1. cubic PbTe(100) grown on rhombohedral Cs2O(10-14), lattice match 3: ML-r2SCAN+rVV10 with HSE06 band edges VBO (film relative to the substrate) 0.19 eV
2. CoRh2 (P-3m1, trigonal): ML-DFT-r2SCAN ħω_p 6.81 eV
3. monolayer SnS on Mo(111): ML-r2SCAN+rVV10 unrelaxed work of separation W_sep 3.86 J/m²
4. ScFe6Sn6 (P6/mmm, hexagonal), neutral Fe vacancy (V_Fe), Fe-rich: ML-DFT-r2SCAN energy of formation 0.57 eV
5. Ga2SeS2(10-11) surface (P61, hexagonal): ML-DFT-r2SCAN E_surf 0.50 J/m²
6. Sr5ZrCO9 (R-3c): ML-r2SCAN0 formation energy per atom -2.96 eV atom⁻¹
7. 1L phosphorene supported on Ru(11-20): ML-r2SCAN+rVV10 unrelaxed work of separation W_sep 6.09 J/m²
8. KNaGa2Sn2Te8 (I-4): ML-DFT-r2SCAN r2SCAN electronic dielectric constant 7.60
9. Co2Si3Mo5Pt (Cmcm), (131) surface: ML-r2SCAN+rVV10 vacuum work function 4.69 eV
10. Al13AsP10Te3 (P3, trigonal): ML-DD-r2SCANH with spin-orbit coupling predicted Eg 1.99 eV
11. Sr3PdZn3 (C2/m, monoclinic): ML-DFT-r2SCAN formation energy per atom -0.35 eV atom⁻¹
12. junction between In0.375Ga0.625As0.125Sb0.875 and MgS0.5625Te0.4375 on GaSb(001): ML-HSE06 + spin-orbit coupling (remark: this method failed a lab check) CBO (second layer relative to the first layer) 0.88 eV
13. ScMnB2(201) surface (Pnma, orthorhombic): ML-DFT-r2SCAN vacuum work function 3.86 eV
14. bilayer of Ta3SiTe6: ML-r2SCAN+rVV10 (remark: this method failed a lab check) interfacial work of separation 0.362 J/m²
15. C9H20NaN3O2S (P-1, triclinic): ML-r2SCAN+rVV10 hole effective mass mp* 12.8 m_0
16. Cd5OS4 (P21, monoclinic): ML-DFT-HSE06 predicted Eg 1.80 eV
17. amorphous Ta50Co16Ti25P9: ML-DFT-r2SCAN (remark: a learned potential made the glass) formation energy per atom -0.15 eV atom⁻¹
18. orthorhombic Ba2ZnSb2(011) grown on wurtz-stannite Cu2MgSiS4(010): ML-r2SCAN+rVV10 with HSE06 band edges VBO (film relative to the substrate) 1.79 eV
19. Tl3PbAg(311) surface (C2/m, monoclinic): ML-r2SCAN+rVV10 vacuum work function 3.79 eV
20. HfZrTiRh (Imm2, orthorhombic): ML-DFT-r2SCAN formation energy per atom -0.43 eV atom⁻¹
21. TaCr2B6 (P6/mmm): ML-DFT-r2SCAN formation energy per atom -0.48 eV atom⁻¹
22. ZnSiSbP (I212121, orthorhombic): ML-HSEsol optical dielectric constant 11.2
23. Cr4IrEu3Au4 (Amm2, orthorhombic): ML-DFT (LDA) elastic shear modulus 42.4 GPa
24. amorphous Al53Ga34Si13 oxide: ML-r2SCAN with HSE06's shift (remark: a learned potential made the glass; this method failed a lab check) predicted Tauc gap 4.50 eV
25. KAgZrSe3 (Cmcm, orthorhombic): ML-r2SCAN+rVV10 (remark: without LO-TO splitting) highest optical phonon frequency at Γ 223 1/cm
26. Pd (Fm-3m), dilute Al solute: ML-DFT-r2SCAN solution enthalpy referenced to the pure solute element -2.68 eV
27. WIr4Ga (Cm, monoclinic): ML-DFT-r2SCAN predicted Eg 0.00 eV
28. TaCu2Zn (P4/mmm), (001) surface: ML-DFT-r2SCAN vacuum work function 4.21 eV
29. K2Ba4Si8O21 (P-1, triclinic): ML-DFT-r2SCAN directionally averaged lattice thermal conductivity κl at 300 K for a monoisotopic composition (Peierls–Boltzmann equation, r2SCAN) 1.04 W/(m·K)
30. Ta4ZnC3 (Immm, orthorhombic): ML-DFT-r2SCAN ħω_p 3.20 eV
31. bilayer Mg2Tl2Se5: ML-r2SCAN+rVV10 (remark: this method failed a lab check) interfacial work of separation 0.284 J/m²
32. MgSi2B12 (Cm, monoclinic), (Si_B + B_Si) defect complex, charge: 0: ML-DFT-r2SCAN close anti-site pair energy 2.12 eV